Properties predicted by machine learning for known or invented materials (not calculations)

With ML-r2SCAN+rVV10 with HSE06 band edges, we obtain for F-43m BN(110) on I4/mmm Ba4As2O(001) a valence band offset of BN with respect to Ba₄As₂O of -3.3 eV.
With ML-r2SCAN with HSE06's shift, we obtain for amorphous Si55B39Zn6 oxide (remark: a learned potential made the glass; this method failed a lab check) an estimated optical band gap (Tauc) of 7.0 eV.
With ML-r2SCAN meta-GGA, we obtain for In2Ga3 in P4/m an intraband plasma frequency of 8.0 eV.
Calculations on zirconium gallium carbide (ZrGa₄C₄) in P3̄m1 with ML-r2SCAN meta-GGA yield a shear elastic modulus of 115 GPa.
Calculations on the (001) facet of calcium ruthenium oxide (Ca₂RuO₅) in P2₁2₁2₁ with ML-r2SCAN meta-GGA yield an IP of 4.4 eV.
With ML-r2SCAN with HSE06's shift, we obtain for melt-quenched amorphous Si₀.₇₆B₀.₂₄O₀.₅₉₅N₀.₈₅₇ (remark: a learned potential made the glass; this method failed a lab check) an estimated optical band gap (Tauc) of 4.9 eV.
With ML-HSE06 + SOC, we obtain for an Al₀.₁₈₇₅In₀.₈₁₂₅P/AlSb₀.₄₃₇₅As₀.₅₆₂₅ heterostructure on GaAs(001) (remark: this method failed a lab check) a valence band offset of In₀.₈₁₂₅Al₀.₁₈₇₅P with respect to AlAs₀.₅₆₂₅Sb₀.₄₃₇₅ of -0.7 eV.
With ML-r2SCAN+rVV10, we obtain for the La-Zn-Bi compound LaZnBi in P3̄m1 a bulk modulus of 55 GPa.
With ML-HSE06 hybrid DFT, we obtain for Al on the Hf site (Al_Hf) in Cu₂HfTe₂Se in C2/m (remark: further charges may be stable) an acceptor ionization energy (0/−) of 0.0 eV.
Calculations on O vacancy in BaMoO4 in P4/nbm with ML-DD-RSH-CAM (remark: further charges may be stable) yield a charge-state transition level (+/0) referenced to the VBM of 4.8 eV.
With ML-r2SCAN meta-GGA, we obtain for a CuTa gate electrode on a-ZrO₂, with 4.5 interfacial O atoms per nm² (remark: a learned potential made the glass) an unrelaxed W_sep of 3.4 J m-2.
Calculations on the Ca-Mg-Ir compound Ca₂₇MgIr₁₇ in P1 with ML-r2SCAN meta-GGA yield an estimated energy gap of 0.0 eV.
With ML-r2SCAN+rVV10 with HSE06 band edges, we obtain for tetragonal AgGaSe₂(103) deposited on pyrochlore La₂Sn₂O₇(100) a valence band offset of AgGaSe₂ with respect to La₂Sn₂O₇ of 2.0 eV.
With ML-r2SCAN+rVV10, we obtain for cesium mercury hafnium telluride (Cs₂HgHfTe₄) in C2/c a bulk modulus of 16 GPa.
Calculations on In₂AsP(001) covered by W₅Si₃ with ML-r2SCAN meta-GGA yield an interfacial energy γ of 1.3 J m-2.
With ML-r2SCAN meta-GGA, we obtain for lanthanum molybdenum nitride (La₂MoN₄) in Pnma an enthalpy of formation of -1.3 eV atom⁻¹.